Surrogate-model predictions

Within ML-r2SCAN+rVV10, the tetragonal ZrSiS(001)/cubic TbAs(100) interface is found to have a work of separation of 0.61 J/m².
Ga(010) on AlF3(01−12) (rhombohedral trifluoride structure) was studied in ML-r2SCAN+rVV10 (remark: this method failed a lab check: a work of adhesion's change between two substrates), where its work of separation equals 0.33 J/m².
the NiSi(011)–Rh(111) interface was studied in ML-r2SCAN+rVV10 (remark: this method has passed no lab check, and failed one on pairs that react), where its work of separation equals 4.38 J/m².
the cubic Ag(100)/orthorhombic Li₂PdO₂(011) interface was studied in ML-r2SCAN+rVV10 (remark: this method failed a lab check: work of separation), where its work of separation equals 0.92 J/m².
the cubic SrZrO₃(110)/tetragonal LaOF(001) interface was studied in ML-r2SCAN+rVV10, where its work of separation equals 1.82 J/m².
the hexagonal ZnO(10-10)/trigonal MgI₂(01-11) interface was studied in ML-r2SCAN+rVV10, where its work of separation equals 0.92 J/m².
the hexagonal NdGa₂(10-12)/cubic TiRu(100) interface was studied in ML-r2SCAN+rVV10, where its work of separation equals 3.98 J/m².
the cubic Si(111)/cubic YPtSb(110) interface was studied in ML-r2SCAN+rVV10, where its work of separation equals 2.4 J/m².
Within ML-r2SCAN+rVV10, the cubic NiAl(110)/hexagonal Ta₂GaC(0001) interface is found to have a work of separation of 4.48 J/m².
the orthorhombic Y₄C₅(110)/orthorhombic Ag₂BaSnS₄(001) interface was studied in ML-r2SCAN+rVV10 (remark: this method failed a lab check: work of separation), where its work of separation equals 1.41 J/m².
the cubic Li(111)/cubic Ti₃InN(111) interface was studied in ML-r2SCAN+rVV10, where its work of separation equals 1.97 J/m².
Within ML-r2SCAN+rVV10, Pnma PdGe(011) on Fd-3m Ge(100) (remark: this method failed a lab check: work of separation) is found to have a work of separation of 1.54 J/m².
Within ML-r2SCAN+rVV10, the CaZrO₃(001)–Nb(110) interface (remark: this method failed a lab check: a work of adhesion's change between two substrates) is found to have a work of separation of 1.96 J/m².
the cubic Co₂MnSn(110)/tetragonal Ti₄O₅(101) interface was studied in ML-r2SCAN+rVV10, where its work of separation equals 3.12 J/m².
the rhombohedral Ni₃S₂(10-11)/tetragonal AgGaS₂(110) interface was studied in ML-r2SCAN+rVV10 (remark: this method failed a lab check: work of separation), where its work of separation equals 0.8 J/m².
Pm-3n Mo3Ge(100) on I41/amd MoB(001) was studied in ML-r2SCAN+rVV10, where its work of separation equals 4.13 J/m².
the orthorhombic Cr₃C₂(001)/cubic Au(100) interface was studied in ML-r2SCAN+rVV10, where its work of separation equals 3.34 J/m².
the tetragonal Nb₅Se₄(100)/HfO₂(010) (Pbca) interface was studied in ML-r2SCAN+rVV10 (remark: this method failed a lab check: work of separation), where its work of separation equals 0.37 J/m².
the cubic NiSi₂(111)/cubic Ni(100) interface was studied in ML-r2SCAN+rVV10, where its work of separation equals 3.94 J/m².
Pnma Nb2C(201) on Pna21 MgSiN2(100) was studied in ML-r2SCAN+rVV10 (remark: this method failed a lab check: work of separation), where its work of separation equals 2.65 J/m².
Fd-3m HfMo2(110) on Pm-3m NdCd(110) was studied in ML-r2SCAN+rVV10, where its work of separation equals 3.18 J/m².
Within ML-r2SCAN+rVV10, the trigonal SrSb₂O₆(10-11)/cubic Bi₁₂SiO₂₀(110) interface is found to have a work of separation of 0.51 J/m².
Within ML-r2SCAN+rVV10, the tetragonal Hf₃Te₂(001)/orthorhombic CuSe₂(010) interface is found to have a work of separation of 0.37 J/m².
Within ML-r2SCAN+rVV10, the cubic V₃Ge(100)/cubic YPd₃(100) interface is found to have a work of separation of 3.86 J/m².
the orthorhombic PbBr₂(101)/cubic AgI(110) interface was studied in ML-r2SCAN+rVV10, where its work of separation equals 0.33 J/m².
the orthorhombic PtGe₂(110)/tetragonal MoB(001) interface was studied in ML-r2SCAN+rVV10, where its work of separation equals 2.16 J/m².
Within ML-r2SCAN+rVV10, the hexagonal Sr(0001)/cubic VN(100) interface is found to have a work of separation of 1.31 J/m².
Within ML-r2SCAN+rVV10, I41/amd Mo2N(100) on Pmmn Cu3Al(001) is found to have a work of separation of 2.91 J/m².
Within ML-r2SCAN+rVV10, the Pb-ended PbTiO₃(100)–CoAl(110) interface (remark: this method failed a lab check: a work of adhesion's change between two substrates) is found to have a work of separation of 1.32 J/m².
the tetragonal Cu₂ZnGeS₄(110)/rhombohedral Bi₂GeTe₄(0001) interface was studied in ML-r2SCAN+rVV10, where its work of separation equals 0.31 J/m².
Within ML-r2SCAN+rVV10, P63mc InN(0001)A on Fm-3m ZrO2(111) is found to have a work of separation of 1.81 J/m².
Within ML-r2SCAN+rVV10, the cubic YPt₂(110)/orthorhombic HfSi₂(010) interface is found to have a work of separation of 4.06 J/m².